Surrogate-model predictions for known or invented materials (not simulated directly)

Calculations on ZnIn8Sn2 intermetallic in C2/m with ML-r²SCAN yield a predicted band gap of 0.00 eV.
Calculations on AsBiIn2MgSe4 in P3m1 with ML-r2SCAN+rVV10 yield a predicted band gap of 0.66 eV.
With ML-r2SCANh, we obtain for MgSc9Se6Te5 in Pmm2 a predicted band gap of 0.00 eV.
With ML-r²SCAN, we obtain for Ba2PtZn3Ga4 intermetallic in P-4m2 a predicted band gap of 0.00 eV.
With ML-r²SCAN, we obtain for mercury selenogallate (HgGa2Se4) in I-4 a predicted band gap of 1.40 eV.
With ML-r²SCAN, we obtain for Ta3NbCrMo3Se22 in P21212 a predicted band gap of 0.08 eV.
Calculations on Hf6CoZn2 intermetallic in P-62m with ML-r²SCAN yield a predicted band gap of 0.00 eV.
Calculations on ScZr2ZnO (scandium zirconium zinc oxide) in P4/mmm with ML-r²SCAN yield a predicted band gap of 0.00 eV.
Calculations on Al2BGaN4 in Pc with ML-r²SCAN yield a predicted band gap of 4.54 eV.
With ML-r²SCAN, we obtain for Hf2CS2 in P-3m1 a predicted band gap of 0.04 eV.
With ML-r2SCAN+rVV10, we obtain for AlBi6MgP2Sn3 in P-42m a predicted band gap of 0.00 eV.
Calculations on RbMgCd2I6 (rubidium magnesium cadmium iodide) in P-1 with ML-r2SCAN+rVV10 yield a predicted band gap of 2.17 eV.